Learned estimates of DFT results for possibly hypothetical materials (not first-principles results):

ML-HSE06 hybrid DFT gives interstitial O in TiO2 (Pbcn) (remark: further charges may be stable) a (+1/0) CTL above the VBM of 1.36 eV.

ML-r²SCAN+rVV10 with HSE06 band edges predicts that an Y-for-Sr substitution (YSr) in Sr2MgAs2 (Cmc21) (remark: further charges may be stable) has a (+1/0) CTL above the VBM of 1.81 eV.

ML-HSE06 hybrid DFT predicts that a Sn-for-Ta substitution (SnTa) in tritantalum pentanitride (Ta3N5) (Cmcm) (remark: further charges may be stable) has a (+1/0) CTL above the VBM of 0.31 eV.

ML-r²SCAN+rVV10 with HSE06 band edges gives a Si vacancy (VSi) in SnZnSiS4 (P21/m) (remark: further charges may be stable) a (+1/0) CTL above the VBM of 0.61 eV.

ML-r²SCAN with HSE06 band edges gives a F-for-Te substitution (FTe) in CaLi2Te4 (I41/a) (remark: further charges may be stable) a (+1/0) CTL above the VBM of 0.29 eV.

ML-r²SCAN+rVV10 with HSE06 band edges predicts that a Si-for-Ga substitution (SiGa) in BiIn2GaS6 (P21/m) (remark: further charges may be stable) has a (+1/0) CTL above the VBM of 2.60 eV.

ML-DD-RSH-CAM gives an O vacancy (VO) in BaLu2Sb2O7 (R32) (remark: further charges may be stable) a (+1/0) CTL above the VBM of 2.63 eV.

ML-HSE06 hybrid DFT gives a Si-for-Al substitution (SiAl) in ZnInAlO4 (Cmcm) (remark: further charges may be stable) a (+1/0) CTL above the VBM of 3.31 eV.

ML-r²SCAN with HSE06 band edges gives Cr on O's site in K3Mo(OH)Cr3·H2O (P-1) (remark: further charges may be stable) a (+1/0) CTL above the VBM of 0.57 eV.

ML-DD-RSH-CAM gives a La-for-Ba substitution (LaBa) in BaCu2O2 (I41/amd) (remark: further charges may be stable) a (+1/0) CTL above the VBM of 3.41 eV.

ML-r²SCAN+rVV10 with HSE06 band edges gives an In-for-Se substitution (InSe) in Rb4Co3RhSe4S4 (R-3) (remark: further charges may be stable) a (+1/0) CTL above the VBM of 0.73 eV.

ML-r²SCAN with HSE06 band edges predicts that an O vacancy (VO) in scheelite-type potassium metaperiodate (remark: further charges may be stable) has a (+1/0) CTL above the VBM of 1.24 eV.

ML-HSE06 hybrid DFT predicts that a Ni-for-Cu substitution (NiCu) in CuInSiS4 (I-4) (remark: further charges may be stable) has a (+1/0) CTL above the VBM of 1.10 eV.

ML-HSE06 hybrid DFT predicts that interstitial O in Ba2SiO4 (Pnma) (remark: further charges may be stable) has a (+1/0) CTL above the VBM of 0.94 eV.

ML-r²SCAN with HSE06 band edges predicts that antisite Ba on the Te sublattice (BaTe) in Ba2Sc2Te5 (Pnma) (remark: further charges may be stable) has a (+1/0) CTL above the VBM of 1.16 eV.

ML-r²SCAN+rVV10 with HSE06 band edges gives an As vacancy (VAs) in silicon diarsenide (SiAs2) (Pbam) (remark: further charges may be stable) a (+1/0) CTL above the VBM of 0.26 eV.